* amorphous HfO₂–ZrO₂–Nb₂O₅ (83.7 mol% HfO₂, 14.3 mol% ZrO₂, 2 mol% Nb₂O₅): ML-r2SCAN+rVV10 (remark: a learned potential made the glass) density 8.77 g/cc